A fitted model's guesses for materials that may not exist (not simulated directly).

[ML-r²SCAN] amorphous Mg63Si37 oxynitride with 39% N (remark: a learned potential made the glass): ΔE_f = -2.15 eV per atom
[ML-r²SCAN] non-crystalline Y0.77Si0.18Ti0.05Ox (remark: a learned potential made the glass): ΔE_f = -3.47 eV per atom
[ML-r2SCAN+D3] non-crystalline Si0.88Bi0.12 (remark: a learned potential made the glass): ΔE_f = -0.33 eV per atom
[ML-r²SCAN] non-crystalline silicon lanthanum oxynitride (Si0.76La0.24O1.276N0.403) (remark: a learned potential made the glass): ΔE_f = -2.62 eV per atom
[ML-r2SCAN+D3] non-crystalline tellurium-selenium (40 at.% Te and 60 at.% Se) (remark: a learned potential made the glass): ΔE_f = 0.08 eV per atom
[ML-r2SCAN+D3] non-crystalline Te0.9Al0.06Ge0.04 (remark: a learned potential made the glass): ΔE_f = 0.05 eV per atom
[ML-r²SCAN] non-crystalline Si0.63Al0.29Ta0.08O1.9 (remark: a learned potential made the glass): ΔE_f = -2.95 eV per atom
[ML-r²SCAN] non-crystalline Ga0.79Mg0.21Ox (remark: a learned potential made the glass): ΔE_f = -2.35 eV per atom
[ML-r²SCAN] amorphous 37.9Al₂O₃-35.9SiO₂-19.3SrO-6.9TiO₂ (mol%) (remark: a learned potential made the glass): ΔE_f = -3.13 eV per atom
[ML-r²SCAN] non-crystalline Al0.76Ti0.24Ox (remark: a learned potential made the glass): ΔE_f = -3.09 eV per atom
[ML-r2SCAN+D3] non-crystalline Ge0.49Se0.36Si0.15 (remark: a learned potential made the glass): ΔE_f = -0.08 eV per atom
[ML-r2SCAN+D3] non-crystalline S0.41Ga0.32As0.27 (remark: a learned potential made the glass): ΔE_f = -0.44 eV per atom
[ML-r2SCAN+D3] amorphous As₁₇Ge₁₃Te₆₃Se₇ (remark: a learned potential made the glass): ΔE_f = 0.07 eV per atom
[ML-r2SCAN+D3] non-crystalline Te0.33Sb0.26As0.24Se0.17 (remark: a learned potential made the glass): ΔE_f = 0.01 eV per atom
[ML-r2SCAN+D3] non-crystalline Ga0.45S0.27Ge0.24Se0.04 (remark: a learned potential made the glass): ΔE_f = -0.38 eV per atom
[ML-r²SCAN] amorphous As54La30Sc16 oxynitride with 34% N (remark: a learned potential made the glass): ΔE_f = -2.14 eV per atom